Estimates for ideal, clean interfaces

Compound  Method  Remark  Interfacial work of separation [J/m^2]
Pd(001) on Sr-ended SrZrO3(010) (orthorhombic perovskite structure)  ML-estimated r2SCAN+rVV10  this method failed a lab check: a work of adhesion's change between two substrates  1.3
P6222 TaGe2(0001) on P4/mmm Ba2Nb5O9(001)  ML-estimated r2SCAN+rVV10  -  1.64
Rh(111) in contact with Zr-terminated CaZrO3(010)  ML-estimated r2SCAN+rVV10  this method failed a lab check: a work of adhesion's change between two substrates  1.7
orthorhombic Ni2Ge(001)/trigonal AlPO4(10-10)  ML-estimated r2SCAN+rVV10  this method failed a lab check: work of separation  0.77
Pb(001) in contact with MoB2(01−12)  ML-estimated r2SCAN+rVV10  this method has passed no lab check, and failed one on pairs that react  1.9
tetragonal TaAs(001)/cubic InP(110)  ML-estimated r2SCAN+rVV10  this method failed a lab check: work of separation  2.27
P63/mmc AlTi4N3(0001) on Pa-3 PdSb2(111)  ML-estimated r2SCAN+rVV10  -  3.4
P63/mmc Nb2AlC(0001) on Pnma BaCu2S2(101)  ML-estimated r2SCAN+rVV10  this method failed a lab check: work of separation  3.06
bcc Nb(100)/trigonal SrMg2N2(10-11)  ML-estimated r2SCAN+rVV10  this method failed a lab check: work of separation  1.71
orthorhombic CuTe(001)/cubic ScPt(111)  ML-estimated r2SCAN+rVV10  -  1.46
B2 TbMg(111)/TiO2(101) [P42/mnm]  ML-estimated r2SCAN+rVV10  this method failed a lab check: work of separation  3.02
hexagonal TiB2(10-12)/orthorhombic V3B4(001)  ML-estimated r2SCAN+rVV10  -  5.48
bcc K(110)/rhombohedral KLaS2(10-14)  ML-estimated r2SCAN+rVV10  this method failed a lab check: work of separation  0.33
hexagonal BaAg5(0001)/cubic RhSi(111)  ML-estimated r2SCAN+rVV10  -  2.3
Fm-3m Ni(111) on I4/mcm Ta2Ni(101)  ML-estimated r2SCAN+rVV10  -  4.81
1T'-MoTe2(001)/hexagonal LiO(0001)  ML-estimated r2SCAN+rVV10  this method failed a lab check: work of separation  0.46
tetragonal Nb5Se4(100)/hexagonal PtSn(10-10)  ML-estimated r2SCAN+rVV10  -  0.55
PbFCl-type CaHBr(001)/spinel ZnRh2O4(100)  ML-estimated r2SCAN+rVV10  -  0.46
cubic MgPd(111)/hexagonal MnSb(10-11)  ML-estimated r2SCAN+rVV10  -  2.38
tetragonal Nb3Si2(111)/tetragonal CuAl2(211)  ML-estimated r2SCAN+rVV10  -  3.34
CsCl-type NdZn(111)/cubic GaSb(111)A  ML-estimated r2SCAN+rVV10  this method failed a lab check: work of separation  2.14
half-Heusler YNiSb(110)/half-Heusler VFeSb(110)  ML-estimated r2SCAN+rVV10  -  2.31
R-3m Bi(0001) on F-43m GaAs(111)A  ML-estimated r2SCAN+rVV10  this method failed a lab check: work of separation  0.67
rhombohedral Bi(0001)/hexagonal NiSb(10-10)  ML-estimated r2SCAN+rVV10  -  0.54
skutterudite CoSb3(110)/rhombohedral RbSmS2(10-14)  ML-estimated r2SCAN+rVV10  -  0.83
cubic Ir3Ge7(110)/hexagonal MgB2(10-11)  ML-estimated r2SCAN+rVV10  -  2.14
tetragonal ZrAl3(001)/tetragonal FePt(100)  ML-estimated r2SCAN+rVV10  -  4.32
Fm-3m Yb(110) on Fm-3m BaF2(110)  ML-estimated r2SCAN+rVV10  this method failed a lab check: work of separation  0.83
P6/mmm CoSn(0001) on P6/mmm AlB2(10-11)  ML-estimated r2SCAN+rVV10  -  3.34
P63/mmc Ti(10-11) on Pm-3n Nb3Ge(110)  ML-estimated r2SCAN+rVV10  -  4.39
Pm-3m BaZrO3(100) on P6222 CrSi2(10-10)  ML-estimated r2SCAN+rVV10  -  2.02
hexagonal NbAu2(11-20)/antifluorite Na2O(110)  ML-estimated r2SCAN+rVV10  this method failed a lab check: work of separation  1.8